Provenance: each value below was estimated by a machine-learned model emulating the named method, and none was calculated or measured. Some random noise has been added.

The entry for a single Ta interstitial added to a dopant-vacancy complex of composition Ga2V in diamond-cubic Ge (Fd-3m) records the estimated DFT-HSE06 neutral-interstitial binding energy as 2.8 eV.
For the Ta2B/Si (100) heterointerface hosting W at an interstitial site (remark: an idealized interface), we find the estimated DFT-r2SCAN energy of segregation (dopant at the optimal interface site minus dopant in the semiconductor) to be -2.3 eV.
For a system consisting of S at a site normally held by Si at the buried interface of Zr5Ge3-covered Si (111) (remark: an idealized interface), the estimated DFT-r2SCAN bulk-to-interface segregation energy is about -2.41 eV.
As for the rhenium-hafnium pair (Re_{Si}–Hf_{i}) in Si-I, the association energy for neutral defects (> 0 is attractive) with estimated DFT-HSE06 comes out at about 2.31 eV.
Density functional theory with estimated DFT-r2SCAN puts the bulk-to-interface segregation energy for the B-on-Ge substitution at the junction of Li and Ge (110) (remark: an idealized interface) at -1.13 eV.
The short answer is that the estimated DFT-HSE06 total binding energy (fully separated minus clustered, neutral charge states throughout) for a cluster of two In and two Be substituted next to a vacancy in diamond cubic silicon (Fd$\bar{3}$m) is 6.21 eV.
The pairing energy (positive means attraction) for neutral pair from neutral constituents obtained with estimated DFT-HSE06 for a N-for-Ge substitution adjacent to an In-for-Si substitution in zinc-blende Si₀.₅Ge₀.₅ (alloy in an ordered configuration) is 2.1 eV.
For a system consisting of a defect pair in 1L-WSe2 with Co substituting for W next to Bi occupying one Se site, the estimated DFT-HSE06 neutral complex binding energy is 1.22 eV.
Result for Bi on Ge's site next to Fe on Ge's site in diamond-cubic Ge (Fd-3m), estimated DFT-HSE06 level, Eb (neutral defects, positive = bound): 1.52 eV.
We consider a substitutional As impurity at the Si site complexed with a substitutional Au impurity at the Si site in zinc-blende Si₀.₅Ge₀.₅ (ordered alloy phase), for which the estimated DFT-HSE06 pair binding energy (positive means attraction) for neutral pair from neutral constituents is 1.0 eV.
Estimated binding energy E_b for neutral defects (energy cost of separating the pair) for the (Cr_Si–Nb_Si) defect complex in Si-I (estimated DFT-HSE06): 2.8 eV.
